compound	symmetry	theory	FM stabilisation energy against the most favourable competing order [meV per magnetic atom]
Fe30Pt23	R-3	ML-r²SCAN	30
MgCuSeS	C2/c	ML-r²SCAN	-4
Cr3Ir3Rh2	R-3m	ML-r²SCAN	-185
CaPt2Ir	P6_3/mmc	ML-r²SCAN	-1